compound & space group & case & theory & remark & charge-state transition level (1+/0) referenced to the VBM [eV] \\
\hline
monoclinic Sr$_{2}$PH & P2$_{1}$/c, monoclinic & P interstitial (P$_{\mathrm{i}}$) & ML-r²SCAN with HSE06 band edges & further charges may be stable & 0.80 \\
AgCu2PSe4 & I-42m & Zn on Cu's site & ML-r²SCAN with HSE06 band edges & further charges may be stable & 1.25 \\
orthorhombic Cd$_{2}$ZnS$_{3}$ & Imm2, orthorhombic & S-on-Zn antisite (S$_{\mathrm{Zn}}$) & ML-DD-RSH-CAM & further charges may be stable & 1.13 \\
Cu2MgSiTe4 & I-42m & Fe at the Mg position (Fe_Mg) & ML-r²SCAN+rVV10 with HSE06 band edges & further charges may be stable & 0.04 \\
trigonal GdTiSbO$_{6}$ & P312, trigonal & Sb interstitial (Sb$_{\mathrm{i}}$) & ML-DD-RSH-CAM & further charges may be stable & 5.32 \\
orthorhombic ordered Mg$_{0.75}$Zn$_{0.25}$O & Pmmm, orthorhombic & O-site N (N$_{\mathrm{O}}$) & ML-r²SCAN with HSE06 band edges & further charges may be stable & 0.92 \\
monoclinic Ge$_{2}$B$_{2}$O$_{7}$ & C2/m, monoclinic & B-site Be (Be$_{\mathrm{B}}$) & ML-r²SCAN with HSE06 band edges & further charges may be stable & 0.56 \\
Ca3VN3 & Cmcm & Si on N's site & ML-r²SCAN with HSE06 band edges & further charges may be stable & 0.33 \\
orthorhombic Li$_{2}$Mg$_{2}$(SO$_{4}$)$_{3}$ & Pbcn, orthorhombic & O-site Pd (Pd$_{\mathrm{O}}$) & ML-DFT-HSE06 & further charges may be stable & 2.92 \\
monoclinic germanium(IV) selenide & P2$_{1}$/c, monoclinic & H at an interstitial site (H$_{\mathrm{i}}$) & ML-DD-RSH-CAM & further charges may be stable & 1.97 \\
orthorhombic tin(II) sulfide & Pnma, orthorhombic & S-site Cl (Cl$_{\mathrm{S}}$) & ML-r²SCAN+rVV10 with HSE06 band edges & further charges may be stable & 1.16 \\
V2Pb3W2O14 & C2/m & interstitial O & ML-DFT-HSE06 & further charges may be stable & 0.86 \\
orthorhombic YSi$_{3}$N$_{5}$ & P2$_{1}$2$_{1}$2$_{1}$, orthorhombic & Y-site Zr (Zr$_{\mathrm{Y}}$) & ML-DFT-HSE06 & further charges may be stable & 3.28 \\
Ba7Zr(BO3)6 & R-3 & Co on Ba's site & ML-r²SCAN with HSE06 band edges & further charges may be stable & 1.50 \\
rhombohedral Mg$_{3}$InGaO$_{6}$ & R3m, rhombohedral & Mg-site Al (Al$_{\mathrm{Mg}}$) & ML-DFT-HSE06 & further charges may be stable & 3.81 \\
monoclinic YAl$_{2}$As$_{3}$ & Cc, monoclinic & As monovacancy (V$_{\mathrm{As}}$) & ML-r²SCAN with HSE06 band edges & further charges may be stable & 1.01 \\
trigonal ordered MgTe$_{0.5}$Se$_{0.5}$ & P3m1, trigonal & Mg-site Ni (Ni$_{\mathrm{Mg}}$) & ML-DFT-HSE06 & further charges may be stable & 0.04 \\
Cu2ZnSiS4 & I-42m & Ga on Zn's site & ML-DD-RSH-CAM & further charges may be stable & 2.47 \\
Ca4SnTe5 & C2/m & Te on Sn's site & ML-DFT-HSE06 & further charges may be stable & 0.43 \\
ZnTaO3F & P-1 & Cl on O's site & ML-DFT-HSE06 & further charges may be stable & 4.90 \\
tetragonal silver diphosphide & P4$_{3}$2$_{1}$2, tetragonal & P-site O (O$_{\mathrm{P}}$) & ML-DFT-HSE06 & further charges may be stable & 0.85 \\
MgGeAs2 & I-42d & Ge on Mg's site & ML-DFT-HSE06 & further charges may be stable & 1.02 \\
CsCuTiSeS2 & P21 & Cl on S's site & ML-DFT-HSE06 & further charges may be stable & 1.21 \\
monoclinic sodium metathioantimonite & C2/c, monoclinic & Sb interstitial (Sb$_{\mathrm{i}}$) & ML-r²SCAN with HSE06 band edges & further charges may be stable & 0.49 \\